Estimates for ideal, clean interfaces

{"compound": "trigonal HfS2(0001) with a hexagonal Ti(10-10) overlayer", "method": "ML-estimated r2SCAN+rVV10", "remark": "this method failed a lab check: work of separation", "work per unit area to separate the interface into two free surfaces [J m⁻²]": 2.36}
{"compound": "chalcopyrite CaGeN2(110) with a trigonal CaZn2P2(0001) overlayer", "method": "ML-estimated r2SCAN+rVV10", "work per unit area to separate the interface into two free surfaces [J m⁻²]": 1.18}
{"compound": "Fm-3m Pt(100) on Fm-3m ZrO2(110)", "method": "ML-estimated r2SCAN+rVV10", "remark": "this method failed a lab check: work of separation", "work per unit area to separate the interface into two free surfaces [J m⁻²]": 1.54}
{"compound": "fcc Al(100) with a tetragonal Pt3Ge(101) overlayer", "method": "ML-estimated r2SCAN+rVV10", "work per unit area to separate the interface into two free surfaces [J m⁻²]": 3.68}
{"compound": "Sr(001) deposited on rutile-structured OsO2(110)", "method": "ML-estimated r2SCAN+rVV10", "remark": "this method has passed no lab check, and failed one on pairs that react", "reversible work per unit area to separate the interface into two free surfaces [J m⁻²]": 2.82}
{"compound": "tetragonal ZnGa2Te4(100) with a cubic LaSe(100) overlayer", "method": "ML-estimated r2SCAN+rVV10", "remark": "this method failed a lab check: work of separation", "work per unit area to separate the interface into two free surfaces [J m⁻²]": 0.91}
{"compound": "Pm-3m Fe4N(111) on Pm-3m SrHg(100)", "method": "ML-estimated r2SCAN+rVV10", "work per unit area to separate the interface into two free surfaces [J m⁻²]": 2.18}
{"compound": "monoclinic LaTaO4(100) with a mullite-type Bi2Al4O9(100) overlayer", "method": "ML-estimated r2SCAN+rVV10", "work per unit area to separate the interface into two free surfaces [J m⁻²]": 0.89}
{"compound": "cubic Fe(110) with a tetragonal ZrAl3(001) overlayer", "method": "ML-estimated r2SCAN+rVV10", "work per unit area to separate the interface into two free surfaces [J m⁻²]": 3.87}
{"compound": "P-421m BaTe3(001) on Pnma SrHfO3(010)", "method": "ML-estimated r2SCAN+rVV10", "work per unit area to separate the interface into two free surfaces [J m⁻²]": 0.41}
{"compound": "cubic RuAl(110) with an orthorhombic Fe3C(110) overlayer", "method": "ML-estimated r2SCAN+rVV10", "work per unit area to separate the interface into two free surfaces [J m⁻²]": 3.86}
{"compound": "Al(111) deposited on tungsten carbide-structured MoC(10−11)", "method": "ML-estimated r2SCAN+rVV10", "remark": "this method has passed no lab check, and failed one on pairs that react", "reversible work per unit area to separate the interface into two free surfaces [J m⁻²]": 3.36}
{"compound": "cubic InP(100) with a L12 CuAu3(110) overlayer", "method": "ML-estimated r2SCAN+rVV10", "remark": "this method failed a lab check: work of separation", "work per unit area to separate the interface into two free surfaces [J m⁻²]": 2.28}
{"compound": "cubic GeTe(110) with a cubic Ir3Ge7(110) overlayer", "method": "ML-estimated r2SCAN+rVV10", "remark": "this method failed a lab check: work of separation", "work per unit area to separate the interface into two free surfaces [J m⁻²]": 1.42}
{"compound": "tetragonal MnO2(100) with a SnSe(100) (Pnma) overlayer", "method": "ML-estimated r2SCAN+rVV10", "work per unit area to separate the interface into two free surfaces [J m⁻²]": 0.72}
{"compound": "α-Mg3Sb2(0001) with an AlB2-type YSi2(10-10) overlayer", "method": "ML-estimated r2SCAN+rVV10", "remark": "this method failed a lab check: work of separation", "work per unit area to separate the interface into two free surfaces [J m⁻²]": 0.96}
{"compound": "Ru(0001) deposited on anti-CdI2-structured Nb2C(01−11)", "method": "ML-estimated r2SCAN+rVV10", "remark": "this method has passed no lab check, and failed one on pairs that react", "reversible work per unit area to separate the interface into two free surfaces [J m⁻²]": 4.81}
{"compound": "Pm-3m CsCl(100) on Fm-3m Li2O(111)", "method": "ML-estimated r2SCAN+rVV10", "work per unit area to separate the interface into two free surfaces [J m⁻²]": 0.26}
{"compound": "rhombohedral SnSb2Te4(0001) with a cubic TaN(100) overlayer", "method": "ML-estimated r2SCAN+rVV10", "remark": "this method failed a lab check: work of separation", "work per unit area to separate the interface into two free surfaces [J m⁻²]": 0.93}
{"compound": "rosiaite-type PbSb2O6(10-12) with a B2 TbMg(100) overlayer", "method": "ML-estimated r2SCAN+rVV10", "remark": "this method failed a lab check: work of separation", "work per unit area to separate the interface into two free surfaces [J m⁻²]": 4.33}
{"compound": "P-31c Ti3O(10-11) on R-3m LiPb(11-20)", "method": "ML-estimated r2SCAN+rVV10", "work per unit area to separate the interface into two free surfaces [J m⁻²]": 2.03}
{"compound": "Pnna GeAsSe(001) on Pna21 MgSiN2(010)", "method": "ML-estimated r2SCAN+rVV10", "work per unit area to separate the interface into two free surfaces [J m⁻²]": 0.52}
{"compound": "cubic ScS(100) with a tetragonal ZrH2(101) overlayer", "method": "ML-estimated r2SCAN+rVV10", "work per unit area to separate the interface into two free surfaces [J m⁻²]": 0.98}
{"compound": "Pb(111) deposited on C49-structured HfSi2(111)", "method": "ML-estimated r2SCAN+rVV10", "remark": "this method has passed no lab check, and failed one on pairs that react", "reversible work per unit area to separate the interface into two free surfaces [J m⁻²]": 1.19}
{"compound": "tetragonal Th2N2Te(102) with a hexagonal Sr(0001) overlayer", "method": "ML-estimated r2SCAN+rVV10", "remark": "this method failed a lab check: work of separation", "work per unit area to separate the interface into two free surfaces [J m⁻²]": 0.85}
{"compound": "rhombohedral Ni3Se2(01-12) with a hexagonal TaB2(10-11) overlayer", "method": "ML-estimated r2SCAN+rVV10", "work per unit area to separate the interface into two free surfaces [J m⁻²]": 1.47}
{"compound": "rhombohedral ZnPtF6(01-12) with an orthorhombic KO(111) overlayer", "method": "ML-estimated r2SCAN+rVV10", "work per unit area to separate the interface into two free surfaces [J m⁻²]": 1.08}
{"compound": "I-42d CuGaS2(110) on F-43m InSb(110)", "method": "ML-estimated r2SCAN+rVV10", "work per unit area to separate the interface into two free surfaces [J m⁻²]": 0.35}
{"compound": "Ce(001) deposited on niobium monoxide-structured NbO(110)", "method": "ML-estimated r2SCAN+rVV10", "remark": "this method has passed no lab check, and failed one on pairs that react", "reversible work per unit area to separate the interface into two free surfaces [J m⁻²]": 3.38}
{"compound": "fcc Co(110) with a B2 TiRe(110) overlayer", "method": "ML-estimated r2SCAN+rVV10", "work per unit area to separate the interface into two free surfaces [J m⁻²]": 5.11}
{"compound": "orthorhombic GdAlO3(100) with a monoclinic Cu2GeS3(010) overlayer", "method": "ML-estimated r2SCAN+rVV10", "work per unit area to separate the interface into two free surfaces [J m⁻²]": 1.33}
{"compound": "cubic Ge(111) with an orthorhombic NiSi(001) overlayer", "method": "ML-estimated r2SCAN+rVV10", "remark": "this method failed a lab check: work of separation", "work per unit area to separate the interface into two free surfaces [J m⁻²]": 2.03}